formula; symmetry; theory; result
Mg2 Ru3 Sb3 Ta1; Cc; ML-r2SCAN shifted to the HSE06 gap; direct absorption onset at α = 1 μm⁻¹ 1.38 eV
Ba2 Cu1 Rh1 Zn6; R-3m; ML-r²SCAN; imaginary part of the dielectric constant due to interband transitions at 5 eV 4.78
Br7 Cl2 Nb1 Rb2 Rh1; P-1; ML-r2SCAN+rVV10; m*_DOS,h 7.1 m_e
As3 K2 Sb3 Th4; R-3c; ML-r2SCAN+rVV10; mass per unit volume 6.89 g/cc